We used a machine-learned model to estimate what the named method would give for every value below; these are not calculations or measurements. Some random noise has been added.

For reference, the ML-estimated HSE06 pair binding energy for neutral pair from neutral constituents (energy cost of separating the pair) for N on As's site next to interstitial Hf in zinc-blende AlAs (F-43m) is about 0.6 eV.
The ML-estimated HSE06 prediction for the Eb (energy released on pairing) for neutral pair from neutral constituents of a Cl interstitial adjacent to a Li interstitial in germanium is 0.2 eV.
ML-estimated r2SCAN+rVV10 predicts the relaxed interfacial work of separation for osmium(0001) deposited over Cl at a coverage of 3/4 ML on anti-CdI2-type tantalum hemicarbide (01-12) (remark: this method has passed no lab check, and failed one on pairs that react) to be about 0.65 J m-2.
For a system consisting of a single H interstitial at the boundary between silicon(110) and a film of trichromium silicide (A15) (remark: an idealized interface), the ML-estimated r2SCAN segregation energy (dopant energy at the best interface site minus that inside the semiconductor) is -1.10 eV.
In ML-estimated r2SCAN, the relaxed separation energy per unit area associated with an overlayer of sodium(110) on Ti-terminated Mn5Si3-type pentatitanium trisilicide (10-11) with 11.5 C atoms per square nanometre at the buried interface (remark: not checked against measurements) is 1.15 J m-2.
According to ML-estimated r2SCAN, the separation energy per unit area (after relaxation, impurity kept on the side that minimizes the energy) for palladium(001) on rock salt-type titanium nitride (001) with B at a coverage of 0.33 ML trapped beneath the film (remark: not checked against measurements) equals about 1.5 J m-2.
For one F atom in an interstitial position trapped by the Bi4V complex in silicon (remark: all defects neutral), the ML-estimated HSE06 stepwise interstitial binding energy is 0.5 eV.
The ML-estimated r2SCAN minimum segregation energy (interface minus semiconductor interior, at the most favourable site) for one Ag atom in an interstitial position where gold meets germanium(110) (remark: an idealized interface) is about -1.7 eV.
Checked the ML-estimated HSE06 pair binding energy (neutral pair from neutral constituents, energy released on pairing) for a vanadium substitutional neighboring interstitial niobium in diamond cubic Si and got 2.34 eV.
System: a Na–O defect pair (Na_Si–O_Si) in diamond cubic Si; functional: ML-estimated HSE06; Eb for neutral defects (positive = bound): 3.09 eV.
System: the Agᵢ–Sc_{Si} pair in diamond cubic silicon; functional: ML-estimated HSE06; binding energy (positive if bound) for neutral defects: about 3.27 eV.
For interstitial Ni next to interstitial Zn in diamond cubic Si (Fd-3m), ML-estimated HSE06 gives the binding energy (positive if they attract) (between neutral defects) as about 0.6 eV.
Checked the ML-estimated r2SCAN minimum segregation energy (interface minus semiconductor interior, at the most favourable site) for the europium disilicide/germanium(110) heterointerface hosting substitutional Be (remark: an idealized interface) and got -0.6 eV.
Using ML-estimated r2SCAN, we find that the separation energy per unit area (after relaxation, impurity kept on the side that minimizes the energy) for a layer of lanthanum(001) on a substrate of B-terminated aluminium diboride-type titanium diboride (0001) with 9.5e14 atoms/cm² of Al sandwiched between them (remark: not checked against measurements) is 3.0 J m-2.
We consider the niobium-bismuth pair (Nb_i–Bi_O) in α-quartz germanium(IV) oxide (P3_121, #152), for which the ML-estimated HSE06 binding energy (positive if they attract) (between neutral defects) is 1.8 eV.
